| compound | theory | result |
|---|---|---|
| K₃As(0001) [P6₃/mmc]/InGaO₃(0001) [P6₃/mmc] heterojunction | ML-r2SCAN+rVV10 with HSE06 band edges | barrier height for holes going from K₃As to InGaO₃ 3.5 eV |
| NbFeSb(110) [F4̄3m]/CaZn₂P₂(101̄1) [P3̄m1] heterojunction | ML-r2SCAN+rVV10 with HSE06 band edges | barrier height for holes going from NbFeSb to CaZn₂P₂ 0.1 eV |
| CaSnO₃(011̄2) [R3̄]/CdS(110) [F4̄3m] heterojunction | ML-r2SCAN+rVV10 with HSE06 band edges | barrier height for holes going from CaSnO₃ to CdS -1.5 eV |
| BaO(100) [Fm3̄m]/TiS₃(001) [P2₁/m] heterojunction | ML-r2SCAN+rVV10 with HSE06 band edges | barrier height for holes going from BaO to TiS₃ 0.2 eV |
| La₂O₂S(0001) [P3̄m1]/BeO(101̄0) [P6₃mc] heterojunction | ML-r2SCAN+rVV10 with HSE06 band edges | barrier height for holes going from La₂O₂S to BeO 1.5 eV |
| Te(101̄0) [P3₁21]/SrTiO₃(100) [Pm3̄m] heterojunction, coincidence cell 3 | ML-r2SCAN+rVV10 with HSE06 band edges | barrier height for holes going from Te to SrTiO₃ 2.2 eV |
| K₃As(0001) [P6₃/mmc]/In₂Ge₂O₇(010) [C2/m] heterojunction | ML-r2SCAN+rVV10 with HSE06 band edges | barrier height for holes going from K₃As to In₂Ge₂O₇ 3.3 eV |
| Ba₂MgWO₆(100) [Fm3̄m]/Cu₂S(101) [P4₃2₁2] heterojunction, coincidence cell 2 | ML-r2SCAN+rVV10 with HSE06 band edges | barrier height for holes going from Ba₂MgWO₆ to Cu₂S -1.9 eV |
| CdS(101̄0) [P6₃mc]/AlN(101̄0) [P6₃mc] heterojunction | ML-r2SCAN+rVV10 with HSE06 band edges | barrier height for holes going from CdS to AlN 0.9 eV |
| MgO(100) [Fm3̄m]/Rb₂O(111) [Fm3̄m] heterojunction, coincidence cell 2 | ML-r2SCAN+rVV10 with HSE06 band edges | barrier height for holes going from MgO to Rb₂O -3.5 eV |
| Lu₂O₃(110) [Ia3̄]/Sr₄As₂O(001) [I4/mmm] heterojunction, coincidence cell 2 | ML-r2SCAN+rVV10 with HSE06 band edges | barrier height for holes going from Lu₂O₃ to Sr₄As₂O -3.2 eV |
| R3m GeTe(11-20) on Pnma LaRhO3(110) | ML-r2SCAN+rVV10 with HSE06 band edges | barrier height for holes going from GeTe to LaRhO₃ 1.2 eV |
| P43212 ZnP2(001) on P42/n Ag4SiO4(111) | ML-r2SCAN+rVV10 with HSE06 band edges | barrier height for holes going from ZnP₂ to Ag₄SiO₄ 0.5 eV |
| Fm-3m NaBr(100) on Pmc21 AlInN2(010) [wurtzite (10-10)], fit 3 | ML-r2SCAN+rVV10 with HSE06 band edges | barrier height for holes going from NaBr to AlInN₂ -1.7 eV |
| MgO(100) [Fm3̄m]/K₂PdCl₄(100) [P4/mmm] heterojunction | ML-r2SCAN+rVV10 with HSE06 band edges | barrier height for holes going from MgO to K₂PdCl₄ 0.0 eV |
| CaTiO₃(100) [Pnma]/HgCdO₂(111̄) [C2/m] heterojunction | ML-r2SCAN+rVV10 with HSE06 band edges | barrier height for holes going from CaTiO₃ to HgCdO₂ -0.7 eV |
| Sr₃Sn₂O₇(100) [Cmcm]/RbLaO₂(101̄4) [R3̄m] heterojunction, coincidence cell 2 | ML-r2SCAN+rVV10 with HSE06 band edges | barrier height for holes going from Sr₃Sn₂O₇ to RbLaO₂ -0.5 eV |
| RbBr(100) [Fm3̄m]/GeAsSe(001) [Pnna] heterojunction | ML-r2SCAN+rVV10 with HSE06 band edges | barrier height for holes going from RbBr to GeAsSe -0.7 eV |
| BaO(100) [Fm3̄m]/KO(010) [Cmce] heterojunction | ML-r2SCAN+rVV10 with HSE06 band edges | barrier height for holes going from BaO to KO 0.3 eV |
| SrMoO₄(001) [I4₁/a]/Cu₃NbSe₄(110) [P4̄3m] heterojunction | ML-r2SCAN+rVV10 with HSE06 band edges | barrier height for holes going from SrMoO₄ to Cu₃NbSe₄ -3.3 eV |
| GaAs(110) [F4̄3m]/Mg₃NF₃(100) [Pm3̄m] heterojunction | ML-r2SCAN+rVV10 with HSE06 band edges | barrier height for holes going from GaAs to Mg₃NF₃ 2.2 eV |
| ZnTiO₃(101̄4) [R3̄]/ScNiBi(110) [F4̄3m] heterojunction | ML-r2SCAN+rVV10 with HSE06 band edges | barrier height for holes going from ZnTiO₃ to ScNiBi -3.9 eV |
| MgGeAs₂(110) [I4̄2d]/Ga₂O₃(101̄1) [R3̄c] heterojunction | ML-r2SCAN+rVV10 with HSE06 band edges | barrier height for holes going from MgGeAs₂ to Ga₂O₃ 3.4 eV |
| P-3m1 SnS2(0001) on P63/mmc Zr2N2S(0001) | ML-r2SCAN+rVV10 with HSE06 band edges | barrier height for holes going from SnS₂ to Zr₂N₂S -1.6 eV |
| CaF₂(111) [Fm3̄m]/Ca₂PI(0001) [R3̄m] heterojunction | ML-r2SCAN+rVV10 with HSE06 band edges | barrier height for holes going from CaF₂ to Ca₂PI -4.2 eV |
| Fm-3m Rb2TeCl6(110) on P3121 GeO2(10-10) | ML-r2SCAN+rVV10 with HSE06 band edges | barrier height for holes going from Rb₂TeCl₆ to GeO₂ 2.0 eV |
| Fm-3m Ba2MgWO6(100) on Fm-3m CaS(100) | ML-r2SCAN+rVV10 with HSE06 band edges | barrier height for holes going from Ba₂MgWO₆ to CaS -1.9 eV |
| NaI(100) [Fm3̄m]/SrZn₂P₂(0001) [P3̄m1] heterojunction | ML-r2SCAN+rVV10 with HSE06 band edges | barrier height for holes going from NaI to SrZn₂P₂ -1.8 eV |
| Ag₂GeS₃(100) [Cmc2₁]/PbZrO₃(011) [Pbam] heterojunction | ML-r2SCAN+rVV10 with HSE06 band edges | barrier height for holes going from Ag₂GeS₃ to PbZrO₃ 0.9 eV |
| PbSe(110) [Fm3̄m]/BaCeO₃(001) [Pnma] heterojunction | ML-r2SCAN+rVV10 with HSE06 band edges | barrier height for holes going from PbSe to BaCeO₃ 2.3 eV |
| MgSe(100) [Fm3̄m]/CdS(110) [F4̄3m] heterojunction | ML-r2SCAN+rVV10 with HSE06 band edges | barrier height for holes going from MgSe to CdS 0.5 eV |
| Sc₂Se₃(001) [Fddd]/SrAgP(0001) [P6₃/mmc] heterojunction | ML-r2SCAN+rVV10 with HSE06 band edges | barrier height for holes going from Sc₂Se₃ to SrAgP -1.2 eV |